Estimates, from a fitted model

# ML-estimated θ_D [kelvins]; ML-estimated enthalpy of formation [eV/atom]; ML-estimated highest phonon frequency [THz]; ML-estimated modulus of compression [GPa]; ML-estimated point of fusion [K]
Ni4YO: 401 -0.88 12.7 160 1731
Zr2Al0.3Bi0.7C: 368 -0.87 16.8 140 2288
CuScH: 432 -0.43 26.9 100 1236
SmSbO4 (samarium orthoantimonate): 427 -2.66 22.5 160 2006
TaSe1.51Te0.49: 176 -0.79 8.12 48 1508
HfCoP0.8Sb0.2: 397 -1.02 11.2 180 2035
Fe2RbN2: 333 -0.31 22.6 64 1343
Mg4Si6Pd7: 345 -0.67 11.6 130 1420
K2SbDy: 162 -0.52 4.97 19 1169
Sn3NiTb: 235 -0.54 6.63 79 1248
RbVS3: 188 -1.09 15.0 17 914
Sn6V6Ce: 372 -0.29 9.55 120 1610
Li0.88V3O2.2N1.8: 609 -1.84 20.3 180 1926
SrSe13: 158 -0.23 7.90 18 569
MnRuC2: 544 0.03 26.6 230 1756
Ba0.42Ni4Sb7.8Sn4.2: 269 -0.26 6.35 79 1038